Compound, Method, Dens. [g/cc]
Si0.59La0.37Ti0.04O1.02N0.53 glass, an ML model of a learned potential, 4.36
Ga9Si4As87 glass (at.%), an ML model of a learned potential, 4.55
Si13As63Sb24 glass (at.%), an ML model of a learned potential, 4.86
(SiO2)0.63(Al2O3)0.308(La2O3)0.062 glass, an ML model of a learned potential, 2.89